Properties predicted by machine learning for materials that may not exist (not first-principles results)

With ML-DFT-r2SCAN, we obtain for the (110) surface plane of Os2 P2 Th1 (I4/mmm) an OOH adsorption energy (r2SCAN) of 2.13 eV.
Calculations on the InP/Zn0.75Mg0.25S0.3125Te0.6875 interface, (110) orientation, at the in-plane lattice constant of InP with ML-HSE06 with spin–orbit coupling (remark: this method failed a lab check) yield a valence band lineup (first layer measured from the second layer) of -0.05 eV.
Calculations on Ir2 Sr1 Zn2 (P-31m) with ML-DFT-r2SCAN yield a bulk modulus B_0 of 104 GPa.
Calculations on the (0001) surface plane of Cd1 F6 Sn1 (R-3) (from the bulk band edges) with ML-DFT-r2SCAN yield an ionization potential of 10.64 eV.